{"formula": "amorphous Al₀.₅₇Y₀.₂₄Si₀.₁₉Ox", "xc": "ML-HSE", "remark": "a learned potential made the glass", "estimated E_gap (incl. tail states) [eV]": 5.45}